Estimates, from a fitted model

compound | ML-estimated band gap [eV]
Sn<sub>0.2</sub>Ge<sub>0.8</sub>S: 1.45
Rb2NaBiCl6: 3.19
monoclinic Cu<sub>2</sub>Si<sub>0.89</sub>Sn<sub>0.11</sub>S<sub>3</sub> [Cc]: 2.08
Eu<sub>2</sub>ZnGe<sub>2</sub>Se<sub>6</sub>O: 1.98
Cu<sub>0.22</sub>Bi<sub>2</sub>Se<sub>2.85</sub>S<sub>0.15</sub>: 0.69
rhombohedral CuGa<sub>0.84</sub>Cr<sub>0.16</sub>O<sub>2</sub> [R-3m]: 2.76
H<sub>11</sub>C<sub>6</sub>S<sub>5.95</sub>O<sub>1.05</sub>N: 2.56
orthorhombic Sr<sub>5</sub>In<sub>4</sub>Te<sub>4</sub>O<sub>7</sub> [Imm2]: 1.91
Rh<sub>2</sub>Se<sub>3</sub>: 0.53
KAlTe<sub>2</sub>: 2.66
GePbSe<sub>0.24</sub>S<sub>2.76</sub>: 2.24
GaZnCN<sub>3</sub>: 3.68
GaAs<sub>0.3</sub>Sb<sub>0.7</sub>: 0.68
SrMoO: 0.80
Cu(SeCS)<sub>2</sub>: 1.58
Hg<sub>0.6</sub>Mg<sub>0.4</sub>F<sub>2</sub>: 5.06
Cs2DyCu2.2Ag0.8Te4: 1.37
Zn<sub>0.1</sub>Cd<sub>0.9</sub>Se: 1.78
ZnHg<sub>0.9</sub>Cd<sub>0.1</sub>C<sub>4</sub>Se<sub>4</sub>N<sub>4</sub>: 3.11
TmMg<sub>3</sub>Al<sub>6</sub>Ag<sub>3</sub>Te<sub>15</sub>: 2.01
RbHgBiSe<sub>3</sub>: 1.36
Al1.98Fe0.02O3: 5.74
K0.7Na0.3I: 5.65
KZn4In5Te12: 1.50
CrScSeO<sub>2</sub>: 1.38
Zn<sub>6</sub>P<sub>7</sub>: 1.34
Ba<sub>2</sub>CaIn<sub>2</sub>As<sub>4</sub>: 0.71
orthorhombic Rb<sub>2</sub>CuI<sub>2</sub>Br<sub>2</sub> [Cmce]: 1.55
ZrNd2Se5: 0.95
Ga<sub>0.02</sub>Sc<sub>1.98</sub>S<sub>3</sub>: 2.21
Mg2.25Pb0.75O4: 3.04
Ho<sub>0.8</sub>Y<sub>0.2</sub>Cu<sub>3</sub>S<sub>3</sub>: 1.61